Surrogate-model predictions

formula	symmetry	system	method	remark	result
tetragonal SrTiO<sub>3</sub>	-	Zn<sub>Sr</sub>-W<sub>Ti</sub>	ML-HSE06 hybrid DFT	shallow levels aren't counted	transition level above valence band (+1/0) 3.25 eV
wurtzite GaN	P63mc	interstitial C next to interstitial Ga	estimated HSE06 hybrid DFT	-	binding energy (positive if they attract) (Fermi level at the valence band's top) -1.61 eV